Machine-learning estimates, not calculations

The first-neighbour pair formed by the Te_N substitutional defect and Ge substituting for Ga in wurtzite GaN was studied in ML-HSE06, where its binding energy with the Fermi level at mid-gap equals -0.57 eV.
Within ML-predicted HSE06, interstitial O beside Nb at a B site in cubic BN (remark: shallow levels aren't counted) is found to have a distance of the 0/-1 level below the conduction band of 1.44 eV.
Substitutional Ga on the In site and As on the O sublattice side by side in InGaZnO4 [P2/m] (an ordered alloy) was studied in ML-HSE06 (remark: shallow levels aren't counted), where its depth of the +1/0 level below the CBM equals 1.15 eV.
The As_C-F_i pair in 4H-SiC [P63mc] was studied in ML-predicted HSE06, where its reaction energy gain for As_C(+1) + F_i(-1) → As_C–F_i(0) equals 0.64 eV.
The nearest-neighbour configuration of an interstitial Fe atom and an extra H atom between lattice sites in zincite (ZnO) was studied in ML-predicted HSE06, where its defect-pair binding energy for Fe_i(+1) + H_i(+1) → Fe_i–H_i(+2) equals -0.35 eV.
Within ML-HSE06, Sb migration by the interstitial mechanism in GeO2 [P42/mnm] (rutile, charge +5) is found to have a diffusion barrier of 2.05 eV.
Within ML-predicted HSE06, a nearest-neighbor pair of tantalum substituting for aluminum and a carbon atom occupying an aluminum site in alpha-Al2O3 (remark: shallow levels aren't counted) is found to have a transition level above valence band (-3/-4) of 7.39 eV.
A complex of P in place of one Ce atom and a missing Ce atom in fluorite CeO2 was studied in ML-predicted HSE06, where its binding energy (positive if they attract) (P_Ce(-1) + v_Ce(-4) → P_Ce–v_Ce(-5)) equals 0.45 eV.
Within ML-estimated HSE06, Ca on La's site next to Zr on La's site in hexagonal La2O3 is found to have a binding energy (positive if they attract) (between neutral defects) of 4.47 eV.
Within ML-predicted HSE06, Al on Y's site next to Na on Y's site in cubic Y2O3 is found to have a binding energy of the 0 complex of 1.26 eV.
Within surrogate HSE06, a single Ga atom replacing O and one C atom in place of a host Si atom on neighbouring sites in alpha-quartz SiO2 is found to have a binding energy of the +3 complex of 3.46 eV.
La on Ga's site next to Sr on Ga's site in β-Ga2O3 was studied in ML-predicted HSE06, where its neutral binding energy equals 0.3 eV.
A Si_Zn substitution beside Ga substituting for Zn in sphalerite ZnTe was studied in ML-estimated HSE06, where its binding energy (positive if they attract) (Ga_Zn(-1) + Si_Zn(0) → Ga_Zn–Si_Zn(-1)) equals 0.57 eV.
Within ML-estimated r2SCAN, Fe(Ni) diffusing via V(Ni) in Ni [Fm-3m] (fcc) is found to have a rate-limiting migration barrier of 1.2 eV.
Within ML-HSE06, the Sb_Ge-Cl_i pair in germanium is found to have an energy released by the reaction Sb_Ge(+1) + Cl_i(0) → Sb_Ge–Cl_i(+1) of 0 eV.
Interstitial tantalum diffusion in SiGe [F-43m] (ordered zinc-blende, charge +3) was studied in ML-r2SCAN, where its migration barrier equals 1.79 eV.
Within ML-estimated HSE06, the P_O-Cu_i complex in monoclinic HfO2 [P21/c] (remark: shallow levels aren't counted) is found to have a thermodynamic charge transition level (+7/+6) from the valence band of 1.22 eV.
Interstitial Lu atoms in charge state +1 in orthorhombic Si2N2O was studied in surrogate r2SCAN, where its diffusion barrier equals 1.16 eV.
Within ML-predicted HSE06, a complex of Cu replacing a Si atom and substitutional Ta on the Zr sublattice in zircon, ZrSiO4 (remark: shallow levels aren't counted) is found to have a depth of the -2/-3 level below the CBM of 0.31 eV.
The +2 state of Pt interstitial in rock-salt MgO was studied in ML-estimated HSE06, where its migration energy equals 1.34 eV.
Within ML-r2SCAN, vacancy-assisted N on Te sites (with V_Te) [+3] in zinc-blende CdTe is found to have a migration barrier of 1.21 eV.
An empty W lattice site immediately neighbouring substitutional F on the Se site in bulk 2H-WSe2 was studied in surrogate HSE06 (remark: shallow levels aren't counted), where its E(-1/-2) − E_VBM equals 0.95 eV.
Within ML-estimated HSE06, the first-neighbour pair formed by Be occupying one Al site and the Na_Al substitutional defect in wurtzite AlN is found to have a complex binding energy, Be_Al(0) + Na_Al(+1) → Be_Al–Na_Al(+1) of 0.82 eV.
The Ga-on-In substitution directly beside one N atom in an interstitial position in zinc-blende InP was studied in surrogate HSE06, where its binding energy evaluated at the valence band's top equals 0.33 eV.